Machine-learning estimates, not calculations

Formula  Symmetry  System  Method  Remark  Result
rutile GeO2  -  Si on the O sublattice with S substituting for O as its nearest neighbour  ML-predicted HSE06  shallow levels aren't counted  +1/0 level, VBM-referenced 2.21 eV
zinc-blende GaAs  -  Fe on Ga's site next to interstitial N  ML-estimated HSE06  shallow levels aren't counted  (0/-1) level measured from the valence band maximum 0.75 eV
4H-SiC  -  extra, interstitial Na atom beside a Re_Si substitution  ML-predicted HSE06  shallow levels aren't counted  +3/+2 level, VBM-referenced 0.33 eV
alpha-quartz SiO2  P3221  substitutional Sn on the Si sublattice beside substitutional Sn on the Si sublattice  ML-estimated HSE06  shallow levels aren't counted  thermodynamic 0/-1 level above the valence band 5.94 eV
α-Al2O3  -  Ge substituting for Al beside Fe in place of one Al atom  estimated HSE06  shallow levels aren't counted  +1/0 thermodynamic level (from VBM) 3.65 eV
InGaZnO4  P2/m  complex of an interstitial Co atom and the Ti_In substitutional defect at nearest-neighbour separation, an ordered alloy  estimated HSE06  shallow levels aren't counted  E(+3/+2) − E_VBM 1.54 eV
β-Ga2O3  -  Sc_Ga-Zn_Ga complex  ML-predicted HSE06  shallow levels aren't counted  transition level above valence band (0/-1) 0.98 eV
hafnon, HfSiO4  -  Sb_Si-Zr_Hf complex  estimated HSE06  shallow levels aren't counted  ε(-2/-3) − E_V 7.11 eV
zinc-blende SiGe  F-43m  C on Si's site next to Na on Ge's site, an ordered alloy  ML-estimated HSE06  shallow levels aren't counted  thermodynamic charge transition level (-1/-2) from the valence band 0.79 eV
monoclinic ZrO2  -  arsenic replacing a zirconium atom next to calcium replacing a zirconium atom  ML-HSE06  shallow levels aren't counted  -1/-3 level, VBM-referenced 3.56 eV
MgO  Fm-3m  single C interstitial immediately neighbouring the Al-on-Mg substitution  ML-predicted HSE06  shallow levels aren't counted  location of ε(+5/+3) above the valence band edge 1.07 eV
hexagonal La2O3  -  Fe_La-Y_La pair  ML-HSE06  shallow levels aren't counted  -1/-3 level, VBM-referenced 4.71 eV
zinc-blende AlAs  -  single Al vacancy and one Ni atom in an interstitial position side by side  surrogate HSE06  shallow levels aren't counted  +1/0 ionization level above the VBM 0.4 eV
o-HfO2  Pca21  In occupying one Hf site adjacent to a vacant Hf site  surrogate HSE06  shallow levels aren't counted  -3/-5 ionization level above the VBM 2.19 eV
zinc-blende GaP  -  Al on the Ga site paired with a Nb atom occupying a Ga site  ML-estimated HSE06  shallow levels aren't counted  transition level above valence band (0/-1) 2.1 eV
wurtzite GaN  P63mc  substitutional Ag on the Ga site as a nearest neighbour of substitutional As on the N site  ML-estimated HSE06  shallow levels aren't counted  +2/+1 thermodynamic level (from VBM) 0.41 eV